Within ML-DFT-r2SCAN, PdO$_3$ (space group P$\bar{1}$, triclinic) is found to have a polaron-renormalized hole effective mass of 3.7 mₑ.